silicon disulfide [I-42d, no. 122], Al substitutional on Si (AlSi)
functional: an ML model of the study of a defect (r2SCAN, against HSE06's band edges)
remark: further charges may be stable
defect's formation energy in mid-gap, under the growth that favours it: 0.00 eV